Estimated by a model fitted to DFT

monoclinic HfO2 [P21/c], Mg on Hf's site next to interstitial O by estimated HSE06 → complex binding energy for total charge -2 0.6 eV
α-Al2O3 [R-3c], Ga occupying one Al site with one Na atom in place of a host Al atom as its nearest neighbour by ML-HSE06 → binding energy for all-neutral constituents 0.14 eV
4H-SiC, Be substituting for Si with In on the C sublattice as its nearest neighbour by ML-estimated HSE06 → fixed-charge binding energy for Be_Si(0) + In_C(+2) → Be_Si–In_C(+2) 3.38 eV